Sn2SiS6 in Pna21 was studied in ML-r2SCAN+rVV10, where its predicted Eg equals 2.18 eV.
Within ML-r²SCAN, HfScTe2Rh2 in Imm2 is found to have a G-modulus of 43.5 GPa.
Within ML-r2SCAN+rVV10, Cu15Te8 in P3m1 is found to have a bulk elastic modulus of 60 GPa.
The (121) surface of Ga2SbAs in Pna21 was studied in ML-r²SCAN, where its ionization potential (IP) equals 4.90 eV.
ScMnFe2O in P4/mmm was studied in ML-r²SCAN, where its E_f equals -0.87 eV per atom.
Within ML-HSE06 + SOC, the GaP/GaAs heterojunction, coherently strained to (001)-oriented Al0.1875Ga0.8125P (remark: this method failed a lab check) is found to have a VBO (GaP − GaAs) of -0.72 eV.
Al(111) bonded to ζ-Fe2N-structured Mo2C(111) was studied in ML-r2SCAN+rVV10 (remark: this method failed a lab check), where its ideal work of separation equals 3.22 J/m2.
Within ML-r2SCAN+U and HSE06, VP2O7 in P21 is found to have a static relative permittivity of 10.3.
Within ML-r2SCAN with HSE06 band edges, a ruthenium atom occupying a praseodymium lattice site in CsPrF4 in Pnma (remark: further charges may be stable; 4f levels left out) is found to have a donor level (+1/0) above Ev of 3.24 eV.
Within ML-r2SCAN with hybrid band edges, amorphous Al2Sn2O7 on 4H-SiC (remark: a learned potential made the glass; this method failed a lab check) is found to have a conduction band offset (CBO, Al2Sn2O7 relative to 4H-SiC) of -1.23 eV.
Within ML-r2SCAN+rVV10, BeNiHfS4 in Pnma (remark: without LO-TO splitting) is found to have a highest phonon wavenumber at q = 0 (without LO–TO splitting) of 594 cm⁻¹.
MgNi3Zn2 in P6/mmm was studied in ML-r²SCAN, where its predicted Eg equals 0.00 eV.
BaCaZnSb2 in Cmc21 was studied in ML-r2SCAN and r2SCAN+rVV10, where its electronic dielectric constant equals 11.1.
A dilute Ag dopant in platinum was studied in ML-r²SCAN, where its heat of solution with respect to the pure elemental solute equals 0.06 eV.
Within ML-HSE, Tl2CrCl5·H2O in Pnma is found to have an electronic dielectric constant of 3.76.
Within ML-r2SCAN+rVV10, cubic CdS(110) covered by FeNi3(111) (remark: this method failed a lab check) is found to have an ideal work of separation of 1.64 J/m2.
MnSe2O3 in P42/m was studied in ML-r²SCAN, where its electronic part of the relative permittivity at the r²SCAN level equals 4.41.
Within ML-r2SCAN+rVV10, EuPtBr6 in C2/c is found to have an E_f of -1.09 eV per atom.
Rb3RhF6 (110) in Fm-3m was studied in ML-r2SCAN+rVV10, where its ionization potential (IP) equals 4.66 eV.
the GaN/In0.125Al0.125Ga0.75N heterojunction, coherently strained to (0001)-oriented AlN was studied in ML-HSE06 + SOC (remark: this method failed a lab check), where its CBO (In0.125Al0.125Ga0.75N − GaN) equals -0.28 eV.
manganese(II) tellurite in R-3 was studied in ML-r2SCAN+U and HSE06, where its static relative permittivity equals 12.3.
non-crystalline Si0.5Al0.44Ti0.06O1.78 was studied in an ML model of a learned potential, where its ρ_mass equals 2.47 g/cm³.
Within ML-r²SCAN, Ba2HfO4 in Pbam is found to have a static relative permittivity of 26.2.
Within ML-r2SCAN+rVV10 on a learned potential's paths, arsenic interstitial migration in AsSbS3 in Pnma (ion charge: 3, path: the easiest) is found to have a diffusion barrier of 0.51 eV.